Values estimated by a neural network for possibly hypothetical materials.

BaMg₂As₂(001) (I4/mmm, #139) was studied in ML-r2SCAN+rVV10, where its γ_surf equals 0.71 J/m^2.